- triclinic Ca12 Cd1 Mg3 O16 (P1, No. 1): ML-DFT (r2SCAN) maximum longitudinal piezoelectric voltage coefficient g_33* 19 mV m/N
- tetragonal Ca1 La7 Si2 (P4/mbm, No. 127): ML-DFT (r2SCAN) 66 component of the elastic stiffness tensor in Voigt notation 21 GPa
- rhombohedral Cu1 In4 Mg1 S8 (R3m, No. 160): ML-DFT (r2SCAN) product of resistivity and electron mean free path along the most favourable axis 61 ×10⁻¹⁶ Ω m²
- monoclinic aluminum niobate (C2/m, No. 12), N replacing O (NO): ML-r2SCAN with HSE06 band edges (remark: further charges may be stable) E_CBM - E(0/-1) 2.9 eV
- tetragonal strontium carbide (I4/mmm, No. 139): ML-DFT (r2SCAN) frequency ω of the strongest infrared-active mode 222 cm-1
- K2Sc4O7 (P-31m): ML-hybrid DFT (HSE06) estimated minimum direct energy gap 5.7 eV
- orthorhombic Al1 Ga2 Sr1 Te1 (Imm2, No. 44): ML-DFT (r2SCAN) interband contribution to ε_2 at 3 eV 17
- orthorhombic Br1 Cl2 La1 (Cmcm, No. 63): ML-r2SCAN with spin–orbit coupling spin-splitting parameter α of the conduction band 0.000 eV Å